- Co3RuIr12 (#123): ML-r²SCAN formation energy 0.0 eV/atom
- Zr2Au3(111) surface (#43): ML-GGA-PBEsol surface energy 1.6 J/m2